1. PdSe$_{2}$ monolayer contacted by Pt (100): ML-r2SCAN+rVV10 with HSE06 band edges (remark: this method failed a lab check) electron injection barrier 0.96 eV
2. GaTe monolayer contacted by TiN (110): ML-r2SCAN+rVV10 with HSE06 band edges (remark: this method failed a lab check) electron injection barrier 0.44 eV
3. PbI$_{2}$ monolayer contacted by TiS$_{2}$: ML-r2SCAN+rVV10 with HSE06 band edges (remark: this method failed a lab check) electron injection barrier 1.69 eV
4. monolayer BiOI on Ag(100): ML-r2SCAN+rVV10 with HSE06 band edges (remark: this method failed a lab check) electron injection barrier -0.57 eV
5. HfSe$_{2}$ monolayer contacted by Ni (111): ML-r2SCAN+rVV10 with HSE06 band edges (remark: this method failed a lab check) electron injection barrier 0.23 eV
6. ZrNCl monolayer contacted by Re (0001): ML-r2SCAN+rVV10 with HSE06 band edges (remark: this method failed a lab check) electron injection barrier 0.08 eV
7. GeSe monolayer contacted by Mo (110): ML-r2SCAN+rVV10 with HSE06 band edges (remark: this method failed a lab check) electron injection barrier 0.96 eV
8. MoTe$_{2}$ monolayer contacted by IrO$_{2}$ (110): ML-r2SCAN+rVV10 with HSE06 band edges (remark: this method failed a lab check) electron injection barrier 1.27 eV
9. GaS monolayer contacted by Tl (10$\bar{1}$0): ML-r2SCAN+rVV10 with HSE06 band edges (remark: this method failed a lab check) electron injection barrier 0.36 eV
10. MoTe$_{2}$ monolayer contacted by Sc (0001): ML-r2SCAN+rVV10 with HSE06 band edges (remark: this method failed a lab check) electron injection barrier 0.60 eV
11. SnSe$_{2}$ monolayer contacted by Mg (0001): ML-r2SCAN+rVV10 with HSE06 band edges (remark: this method failed a lab check) electron injection barrier 0.09 eV
12. monolayer WSSe (S side down) on Ru(10-10): ML-r2SCAN+rVV10 with HSE06 band edges (remark: this method failed a lab check) electron injection barrier 0.71 eV
13. PdSe$_{2}$ monolayer contacted by Ru (0001): ML-r2SCAN+rVV10 with HSE06 band edges (remark: this method failed a lab check) electron injection barrier 1.07 eV
14. monolayer Bi2Se3 on 1T-TaS2: ML-r2SCAN+rVV10 with HSE06 band edges (remark: this method failed a lab check) electron injection barrier -0.20 eV
15. arsenene monolayer contacted by Cu (111): ML-r2SCAN+rVV10 with HSE06 band edges (remark: this method failed a lab check) electron injection barrier 0.65 eV
16. PdSe$_{2}$ monolayer contacted by Mg (0001): ML-r2SCAN+rVV10 with HSE06 band edges (remark: this method failed a lab check) electron injection barrier 0.91 eV
17. SnSe monolayer contacted by As (0001): ML-r2SCAN+rVV10 with HSE06 band edges (remark: this method failed a lab check) electron injection barrier 1.03 eV
18. monolayer GeS on Ir(111): ML-r2SCAN+rVV10 with HSE06 band edges (remark: this method failed a lab check) electron injection barrier 1.02 eV
19. HfSe$_{2}$ monolayer contacted by Re (0001): ML-r2SCAN+rVV10 with HSE06 band edges (remark: this method failed a lab check) electron injection barrier 0.21 eV
20. monolayer SnS on Ta2Se: ML-r2SCAN+rVV10 with HSE06 band edges (remark: this method failed a lab check) electron injection barrier 0.86 eV
21. GaSe monolayer contacted by CoSi$_{2}$ (111): ML-r2SCAN+rVV10 with HSE06 band edges (remark: this method failed a lab check) electron injection barrier 1.76 eV
22. monolayer ZrSe2 on Cd(10-10): ML-r2SCAN+rVV10 with HSE06 band edges (remark: this method failed a lab check) electron injection barrier 0.23 eV
23. GeS monolayer contacted by CoSi$_{2}$ (110): ML-r2SCAN+rVV10 with HSE06 band edges (remark: this method failed a lab check) electron injection barrier 1.23 eV
24. SnO monolayer contacted by Au (111): ML-r2SCAN+rVV10 with HSE06 band edges (remark: this method failed a lab check) electron injection barrier 1.49 eV